Properties predicted by machine learning for real and hypothetical materials.

formula & symmetry & system & theory & median relaxation time of heat-carrying phonons [ps] \\
\hline
CaO4P2 & P4_2/mbc, No. 135 & T = 300 K & ML-r2SCAN+U & 3.80 \\
CoO4SnZn & P4_122, No. 91 & T = 300 K & ML-r2SCAN+U & 45 \\